Machine-learning estimates for possibly hypothetical materials (not first-principles results).

Bi$_3$AsPd$_4$O$_{16}$ (P4/mmm, No. 123) was studied in ML-r2SCAN+rVV10, where its bulk modulus equals 182 GPa. Within ML-LDA, Y$_6$C$_3$Te$_2$ (C2/m, No. 12) is found to have a bulk modulus of 84 GPa. Within ML-r²SCAN, YCr$_2$GaB (Cmcm, No. 63) is found to have a bulk modulus of 96 GPa. Ti$_3$PtSi$_3$ (C2/m, No. 12) was studied in ML-r²SCAN, where its bulk modulus equals 170 GPa. Lu6RuO12 (R-3) was studied in ML-r²SCAN, where its bulk modulus equals 165 GPa. LiSr$_4$CeZn$_4$P$_7$ (R3m, No. 160) was studied in ML-r²SCAN, where its bulk modulus equals 62 GPa. Within ML-r2SCAN+rVV10, Cs$_2$LiVS$_4$ (Fddd, No. 70) is found to have a bulk modulus of 17.8 GPa. Within ML-r²SCAN, Sc$_6$Zn$_2$ON (Fm$\bar{3}$m, No. 225) is found to have a bulk modulus of 111 GPa. Ba$_2$InBRu$_2$O$_{10}$ (P1, No. 1) was studied in ML-r²SCAN, where its bulk modulus equals 103 GPa. Within ML-r²SCAN, Ir$_2$HfGa (I4/mmm, No. 139) is found to have a bulk modulus of 239 GPa. Within ML-r2SCAN+rVV10, Ba$_3$Si$_2$Ga$_6$O$_{16}$ (I$\bar{4}$, No. 82) is found to have a bulk modulus of 84 GPa. Y10Zn4Ni6O25 (P21) was studied in ML-r2SCAN+U, where its bulk modulus equals 152 GPa. CaMgPtIn (Amm2, No. 38) was studied in ML-r²SCAN, where its bulk modulus equals 61 GPa. Within ML-r2SCAN+rVV10, MgMoO$_4$·5H$_2$O (P$\bar{1}$, No. 2) is found to have a bulk modulus of 33.2 GPa. Within ML-r2SCAN+rVV10, LiTl2PaS4 (P2/m) is found to have a bulk modulus of 40.0 GPa. KNa$_3$In$_4$Te$_8$ (Pccm, No. 49) was studied in ML-r2SCAN+rVV10, where its bulk modulus equals 24.5 GPa. CuZnO$_2$ (P2$_1$/c, No. 14) was studied in ML-r2SCAN+U, where its bulk modulus equals 144 GPa. ZnAlAsSe (Cc, No. 9) was studied in ML-r2SCAN+rVV10, where its bulk modulus equals 70 GPa. Within ML-r2SCAN+rVV10, KSbTe$_2$ (C2/c, No. 15) is found to have a bulk modulus of 16.5 GPa. Within ML-r²SCAN, ScPGe (P$\bar{6}$2m, No. 189) is found to have a bulk modulus of 91 GPa. Rb$_2$TiAl$_2$As$_4$ (P4$_2$/mcm, No. 132) was studied in ML-r2SCAN+rVV10, where its bulk modulus equals 36.1 GPa. Within ML-r²SCAN, ZrCuCoRh (F$\bar{4}$3m, No. 216) is found to have a bulk modulus of 167 GPa. strontium tetrafluoroborate (C2/m, No. 12) was studied in ML-GGA-PBEsol, where its bulk modulus equals 30.1 GPa. BaNb5Zn4 (P4/mmm) was studied in ML-r²SCAN, where its bulk modulus equals 87 GPa. ScZn$_2$Pt (P4/mmm, No. 123) was studied in ML-r²SCAN, where its bulk modulus equals 122 GPa. As$_2$Sb$_3$Te$_5$ (Pm, No. 6) was studied in ML-r2SCAN+U+rVV10, where its bulk modulus equals 31.1 GPa. Within ML-r²SCAN, In$_{27}$As$_{25}$N$_2$ (P1, No. 1) is found to have a bulk modulus of 60 GPa. MnNi$_2$RuC (P4/mmm, No. 123) was studied in ML-r²SCAN, where its bulk modulus equals 218 GPa. Cu15ZnIn4 (P4/mmm) was studied in ML-r²SCAN, where its bulk modulus equals 133 GPa. YCo$_2$Si$_3$ (I4/mmm, No. 139) was studied in ML-r²SCAN, where its bulk modulus equals 151 GPa. Within ML-r²SCAN, Ca$_2$Co$_2$Ge$_2$N (C2/m, No. 12) is found to have a bulk modulus of 79 GPa. Be$_8$SnGe (Amm2, No. 38) was studied in ML-r²SCAN, where its bulk modulus equals 96 GPa.